Learned estimates of DFT results for possibly hypothetical materials (not calculations)

[ML-DFT (r2SCAN)] cubic TmPd2Ge in Fm-3m, No. 225: room-temperature resistivity = 96 μΩ-cm
[ML-DFT (r2SCAN)] SnP3 on diamond(001): interfacial energy = 3.61 J m-2
[ML-r2SCAN+rVV10] film of La(001) on delafossite-structured PdCoO2(01−12) (remark: this method failed a lab check): reversible work per unit area to separate the interface into two free surfaces = 3.92 J m-2
[ML-HSEsol] Ni2BeO2F2 in C2/m: enthalpy of formation = -2.17 eV atom⁻¹
[ML-hybrid DFT (HSE06)] tetragonal Sr4P2O in I4mm, No. 107: predicted E_gap = 1.97 eV
[ML-DD-RSH-CAM] monoclinic K2AuAsS4 in C2/m, No. 12, antisite K on the S sublattice (remark: further charges may be stable): trap level E_t − E_v (0/1-) = 2.13 eV
[ML-r2SCAN+rVV10 with HSE06 band edges] orthorhombic SrCaSn(101)/PbFCl-type BaHCl(001) interface: valence band offset ΔE_v (positive if lower in BaHCl) = 3.55 eV
[ML-RPBE] orthorhombic Ag4AuZn8 in Pmm2, No. 25, (001) surface: E_ads(H) from RPBE = 0.30 eV
[ML-r2SCAN with HSE06's shift] amorphous Al15Ta15Si3.3O66.7 (remark: a learned potential made the glass; this method failed a lab check): predicted band gap energy by the Tauc method = 4.94 eV
[ML-r2SCAN with HSE06 band edges] Au5Sn/ZnTe(110) (remark: this method failed a lab check): Schottky barrier to the conduction band = 1.24 eV
[ML-DFT (r2SCAN)] cubic nickel germanide in Pm-3m, No. 221, (110) surface: E_vac − E_F = 4.67 eV
[ML-r2SCAN+rVV10] monoclinic PdTl2Se4 in P21/c, No. 14: predicted E_gap = 0.34 eV
[ML-DFT (r2SCAN)] orthorhombic LiHf2N3 in Immm, No. 71: hole effective mass m_h* = 0.59 mₑ
[ML-r2SCAN with HSE06's shift] amorphous Si22.4Al10.3B2.8O64.5 (remark: a learned potential made the glass; this method failed a lab check): predicted band gap energy by the Tauc method = 6.78 eV
[ML-r2SCAN+rVV10] orthorhombic HgW4S8 in Amm2, No. 38, neutral vacant Hg site, Hg-rich growth conditions: formation energy = 0.64 eV
[ML-r2SCAN+rVV10] HfGe2Te4 in R-3m: predicted E_gap = 0.24 eV
[ML-HSE06 with spin–orbit coupling] interface of AlxGa1−xN (x = 0.4375) with InxAl1−xN (x = 0.0625), pseudomorphic on GaN(0001) (remark: this method failed a lab check): valence band offset ΔE_v (positive if lower in In0.0625Al0.9375N) = 0.24 eV
[ML-DFT (r2SCAN)] monoclinic La2Al2Ge3 in C2/m, No. 12, (10-1) surface: surface energy = 0.76 J m-2
[ML-DFT (r2SCAN)] MnTiCoGe in F-43m: hole effective mass m_h* = 0.61 mₑ
[ML-DFT (r2SCAN)] orthorhombic La12Cu5Sn in Immm, No. 71: room-temperature resistivity = 273 μΩ-cm
[ML-r2SCAN+rVV10] monoclinic Y4Al4SiSb3P4 in Cm, No. 8: bulk modulus B = 76 GPa
[ML-DFT (r2SCAN)] tetragonal YCo2Si2 in I4/mmm, No. 139: room-temperature resistivity = 12.8 μΩ-cm
[ML-DFT (r2SCAN)] Cu3Nb in Pm-3n, (111) surface: E_vac − E_F = 4.33 eV
[ML-DFT (r2SCAN)] RuLu on amorphous Al2O3 (remark: a learned potential made the glass; this method failed a lab check): WF_eff = 3.50 eV
[ML-hybrid DFT (HSE06)] LuP2O2N3 in Pnma: high-frequency dielectric constant ε_∞ = 3.92
[ML-r2SCAN with hybrid band edges] amorphous Y0.7Al0.3O1.5 on Ga2AsP (remark: a learned potential made the glass; this method failed a lab check): conduction-edge offset (Y0.7Al0.3O1.5 relative to Ga2AsP) = 1.60 eV
[an ML model of the study of a defect (r2SCAN+rVV10, against HSE06's band edges)] trigonal Mg5Sn2Te3I8 in P-3m1, No. 164, interstitial H atom (remark: further charges may be stable): formation energy of the defect with the Fermi level at mid-gap, under growth conditions that favour it = 1.34 eV
[ML-r2SCAN with HSE06's shift] amorphous Mo51Mg25B24 oxynitride with 6% N (remark: a learned potential made the glass; this method failed a lab check): predicted band gap energy by the Tauc method = 3.99 eV
[an ML model of the study of a defect (r2SCAN, against HSE06's band edges)] cubic germanium carbide in F-43m, No. 216, Mg-on-Ge substitution (remark: further charges may be stable): formation energy of the defect with the Fermi level at mid-gap, under growth conditions that favour it = 3.19 eV
[ML-r2SCAN+rVV10] monolayer PtTe2 on IrO2(110): rigid work of separation = 1.19 J m-2
[ML-r2SCAN with HSE06's shift] amorphous Al33.8Nb3.1Ti1.5O61.5 (remark: a learned potential made the glass; this method failed a lab check): predicted band gap energy by the Tauc method = 4.38 eV
[ML-DFT (r2SCAN)] trigonal LaRuGe2 in P3m1, No. 156: predicted E_gap = 0.00 eV